Values estimated by a neural network

| crystal | symmetry | theory | remark | predicted band gap [eV] |
|---|---|---|---|---|
| Sc3In2Ge3 | P-1 | ML-HSE06 | - | 0.00 |
| BeZn4Te5 | I-4m2, no. 119 | ML-HSE06 | - | 2.60 |
| Ge16H6O10V2 | I4_122, no. 98 | ML-HSE06 | - | 1.79 |
| TaTi2C3 | Immm, no. 71 | ML-HSE06 | - | 0.00 |
| ScErO3 | R3c, no. 161 | ML-HSE06 | 4f levels left out | 6.39 |
| Cu4Cd3CaO8 | Pna2_1, no. 33 | ML-GW (G₀W₀@r²SCAN) | - | 1.38 |
| RhCr6F12 | R-3, no. 148 | ML-HSE06 | - | 1.71 |
| Ba2Mg2RhO5F7 | Pna21 | ML-HSE06 | - | 2.51 |